| Crystal | Symmetry | Case | Functional | Remark | Result |
|---|---|---|---|---|---|
| Ca2Mg3BeNiS7 | P1 | - | ML-r2SCAN | - | bulk modulus B_0 62 GPa |
| amorphous Mo68B32 alloy (at.%) | - | - | ML-r2SCAN | a learned potential made the glass; the modulus is about 15% above a fully relaxed glass's | Young's modulus E 247 GPa |
| KMn4ZnSe2 | P-3m1 | - | ML-HSE06 | - | predicted energy band gap 0.0 eV |
| lanthanum | P63/mmc | isolated Si solute atom | ML-r2SCAN | - | solution enthalpy referenced to the pure solute element -1.0 eV |
| amorphous Sb27Si13S60 | - | - | an ML model of a learned potential | - | density (d) 3.2 g/cm3 |
| GaAlTeO6 | P42nm | - | ML-r2SCAN | without LO-TO splitting | top zone-centre optical mode 824 cm⁻¹ |
| P42/mnm NiF2(100)/R-3m NaLuS2(10-14) junction, coincidence cell 2 | - | - | ML-r²SCAN+rVV10 with HSE06 band edges | - | VBO (NiF2 relative to NaLuS2) -2.6 eV |
| TiPdGe on an AlGaAs2(110) substrate | - | - | ML-r²SCAN with HSE06 band edges | this method failed a lab check | n-type Schottky barrier height 0.8 eV |
| La3AlTiSe7 | P63 | - | ML-HSE06 | - | predicted energy band gap 1.3 eV |
| CsLu3S5 | P21/c | - | ML-r²SCAN+rVV10 | - | predicted energy band gap 2.3 eV |
| LiNO2·H2O | P21/c | - | ML-r2SCAN | - | rigidity modulus 10 GPa |
| Cu alloyed with Br (T = 550 K) | - | - | ML-r2SCAN | - | intergranular segregation free energy -1.1 eV |
| TiIr on an AlGaN2(0001) substrate | - | - | ML-r²SCAN with HSE06 band edges | this method failed a lab check | n-type Schottky barrier height 1.5 eV |
| Na2ZnSnTe4 | I-4 | - | ML-HSE06 | - | formation enthalpy -0.6 eV per atom |
| Bi2Te3 monolayer in contact with Ir(110) | - | - | ML-r²SCAN+rVV10 with HSE06 band edges | this method failed a lab check | n-type Schottky barrier height -0.5 eV |
| Nb3Ga on a CdTe(001) substrate | - | - | ML-r²SCAN with HSE06 band edges | this method failed a lab check | n-type Schottky barrier height 0.5 eV |
| CaLa9Mg2Tl3 | Amm2 | - | ML-r2SCAN | - | ω_p 1.5 eV |
| Ba2Zr3O8 | C2/m | - | ML-r2SCAN | - | r2SCAN-BTE orientationally averaged lattice thermal conductivity at 300 K in the isotopically pure limit 5 W/(m K) |
| phosphorus | R-3m | isolated Zn solute atom | ML-r²SCAN+rVV10 | - | solution enthalpy referenced to the pure solute element 0.5 eV |
| Al7Fe9Ni9Pt7 (10-10) surface | P3 | - | ML-r2SCAN | - | specific surface energy 2.1 J/m² |
| ordered K0.5Na0.5Au3O2 | R-3m | - | ML-r²SCAN+rVV10 | - | static dielectric constant ε_0 9 |
| ZnBeTe2 (10-11) surface | P3m1 | from the bulk band edges | ML-HSE06 | - | VBM depth below vacuum 5.5 eV |
| LaSbSe4 | Pc | - | ML-G0W0 with spin-orbit coupling | - | predicted energy band gap 1.0 eV |
| R-3m NiBr2(0001)/Cm B4C(010) | - | - | ML-r²SCAN+rVV10 | this method failed a lab check | work of separation (WoS) 0.4 J/m² |